Estimated by a model fitted to DFT

## BaCeO3 (010) [Pnma] grown on AlSb (100) [F-43m]
ML-estimated r2SCAN+rVV10 results
work of separation: 1.74 J/m²

## LiPd (0001) [P-6m2] grown on ZrGe (001) [Pnma]
ML-estimated r2SCAN+rVV10 results
work of separation: 2.61 J/m²

## MgAu (100) [Pm-3m] grown on KErTe2 (0001) [R-3m]
ML-estimated r2SCAN+rVV10 results
remark: this method failed a lab check: work of separation
work of separation: 0.33 J/m²

## film of AgMg (110) on MnP-structured PtSi (111)
ML-estimated r2SCAN+rVV10 results
remark: this method has passed no lab check, and failed one on pairs that react
work of separation: 2.32 J/m²

## film of In (101) on shcherbinaite-structured V2O5 (001)
ML-estimated r2SCAN+rVV10 results
remark: this method failed a lab check: a work of adhesion's change between two substrates
work of separation: 0.85 J/m²

## SrAg5 (10-10) [P6/mmm] grown on HfRu (110) [Pm-3m]
ML-estimated r2SCAN+rVV10 results
work of separation: 2.44 J/m²

## PtSi (100) [Pnma] grown on In (101) [I4/mmm]
ML-estimated r2SCAN+rVV10 results
work of separation: 1.91 J/m²

## HfB2 (10-11) [P6/mmm] grown on YB12 (111) [Fm-3m]
ML-estimated r2SCAN+rVV10 results
work of separation: 4.72 J/m²

## LaPb3 (110) [Pm-3m] grown on RbDyO2 (10-14) [R-3m]
ML-estimated r2SCAN+rVV10 results
remark: this method failed a lab check: work of separation
work of separation: 0.86 J/m²

## NiSi2 (111) [Fm-3m] grown on In2Ge2O7 (010) [C2/m]
ML-estimated r2SCAN+rVV10 results
remark: this method failed a lab check: work of separation
work of separation: 1.96 J/m²

## P-3m1 CaCd2Sb2(0001) on F-43m AgI(111)A
ML-estimated r2SCAN+rVV10 results
work of separation: 0.6 J/m²

## film of Y (0001) on Zr-terminated orthorhombic perovskite-structured SrZrO3 (010)
ML-estimated r2SCAN+rVV10 results
remark: this method failed a lab check: a work of adhesion's change between two substrates
work of separation: 1.88 J/m²

## YSe (100) [Fm-3m] grown on HfSe3 (001) [P21/m]
ML-estimated r2SCAN+rVV10 results
remark: this method failed a lab check: work of separation
work of separation: 1.47 J/m²

## CoAl2O4 (100) [Fd-3m] grown on CuAlO2 (10-10) [P63/mmc]
ML-estimated r2SCAN+rVV10 results
work of separation: 1.46 J/m²

## Hf5Si3 (0001) [P63/mcm] grown on LiGa (111) [Fd-3m]
ML-estimated r2SCAN+rVV10 results
work of separation: 2.88 J/m²

## film of Mg (0001) on β-NaFeO2-structured LiGaO2 (100)
ML-estimated r2SCAN+rVV10 results
remark: this method failed a lab check: a work of adhesion's change between two substrates
work of separation: 1.59 J/m²

## BaMoO3 (100) [Pm-3m] grown on ScAlN2 (010) [Pmc21] [wurtzite (10-10)]
ML-estimated r2SCAN+rVV10 results
remark: this method failed a lab check: work of separation
work of separation: 2.41 J/m²

## Fe(110) on Ti-ended Ti5Si3(10−11) (Mn5Si3 structure)
ML-estimated r2SCAN+rVV10 results
remark: this method has passed no lab check, and failed one on pairs that react
work of separation: 4.25 J/m²

## Pm-3n W(100) on I4/mmm Ca4As2O(001)
ML-estimated r2SCAN+rVV10 results
remark: this method failed a lab check: work of separation
work of separation: 1.85 J/m²

## PdSb2 (111) [Pa-3] grown on Ta2N (0001) [P-31m]
ML-estimated r2SCAN+rVV10 results
work of separation: 3.41 J/m²

## Au (111) [Fm-3m] grown on Ba3As2O8 (0001) [R-3m]
ML-estimated r2SCAN+rVV10 results
remark: this method failed a lab check: work of separation
work of separation: 0.47 J/m²

## P6/mmm SrAg5(0001) on Pnma LaRhO3(110)
ML-estimated r2SCAN+rVV10 results
remark: this method failed a lab check: work of separation
work of separation: 2.2 J/m²

## MoO2 (100) [P42/mnm] grown on Zr5Si3 (10-10) [P63/mcm]
ML-estimated r2SCAN+rVV10 results
work of separation: 3.05 J/m²

## film of Sr (111) on lithium metasilicate-structured Li2SiO3 (100)
ML-estimated r2SCAN+rVV10 results
remark: this method failed a lab check: a work of adhesion's change between two substrates
work of separation: 0.42 J/m²